hexagonal Mo3S4 [P63/m], pair of Mo_S and S_Mo antisite defects, charge: 0 by ML-r²SCAN => site-exchange energy for two neighboring atoms 6.75 eV
Ba11As4Se5 [P1] by ML-r²SCAN => shear modulus 16.6 GPa
a-Si0.61Al0.32Ca0.07O0.674N0.73 by ML-r²SCAN+rVV10 (remark: a learned potential made the glass) => E_form -2.04 eV/atom
Pb(111) on top of Mn5Si3-type Ti5Si3(10−10) by ML-r²SCAN+rVV10 (remark: this method failed a lab check) => ideal work of separation (W_sep) 1.59 J m⁻²
triclinic Zn9HgSb6Se19 [P-1] by ML-r²SCAN+rVV10 => orientation-averaged linear expansion coefficient α(300 K) 9.5 10⁻⁶/K
HgGeSe [C2/m] by ML-r²SCAN+rVV10 => predicted VBM–CBM gap 0.00 eV
cubic HfMg2Sc8Zn5Ag2 [I-43m] by ML-r²SCAN => shear modulus 41.2 GPa
(011)-oriented monoclinic Sr2P2Se6 surface [P21/c], from the bulk band edges by ML-r²SCAN => valence band maximum below the vacuum level 5.61 eV
Zn in Pd at 600 K by ML-r²SCAN => grain boundary segregation free energy -0.11 eV
LaVSn3 [P63/mmc] by ML-r²SCAN => ΔHf -0.47 eV/atom
(10-10)-oriented trigonal TiMo3Mg2 surface [P-3m1] by ML-r²SCAN+rVV10 => surface energy 1.95 J m⁻²
tetragonal Sn(110)/cubic LaMg2(110) stack by ML-r²SCAN+rVV10 (remark: this method failed a lab check) => separation work 2.15 J m⁻²
trigonal Hf3Ta2N6 [P-3m1] by ML-r²SCAN => unscreened plasma frequency 4.04 eV
tetragonal Hf2Rh2InBi [I-42d] by ML-r²SCAN (remark: without LO-TO splitting) => maximum zone-center phonon frequency (no LO-TO splitting) 204 cm-1
Sc4SnS8 [F-43m] by ML-r²SCAN => hole effective mass mp* 1.22 m0
(0001)-oriented hexagonal Sr3PrMg2Sn11 surface [P-6m2] by ML-r²SCAN+rVV10 => E_vac − EF 3.91 eV
(0001)-oriented hexagonal Ti4CrCO2 surface [P63/mmc] by ML-r²SCAN => E_vac − EF 4.42 eV
hexagonal Sr6MgGa2WO14 [P63/mmc], neutral V_O defect, O-rich growth conditions by ML-r²SCAN+U => formation energy 0.05 eV
RaPt2 [P63/mmc] by ML-r²SCAN+rVV10 => unscreened plasma frequency 2.54 eV
tetragonal Ba4La2Sn6IrPt7 [P-4m2] by ML-r²SCAN => unscreened plasma frequency 2.98 eV
Cr53La12Si12P23 metallic glass by ML-r²SCAN (remark: a learned potential made the glass) => mass per unit volume 5.55 g/cm³
monoclinic Ag2CdGeTe2Se2 [C2], Mg_i defect by an ML model of the study of a defect (r²SCAN+rVV10, against HSE06's band edges) (remark: further charges may be stable) => defect formation energy at mid-gap under the most favorable growth conditions 1.79 eV
trigonal BaNbSbO6 [P-31c], Si_Sb defect, at the allowed chemical potentials that minimize its formation energy by ML-r²SCAN with HSE06 band edges (remark: further charges may be stable) => E_form (EF at midgap) 1.86 eV
orthorhombic Ra2NCl [Pna21] by ML-r²SCAN+rVV10 => hole effective mass mp* 3.8 m0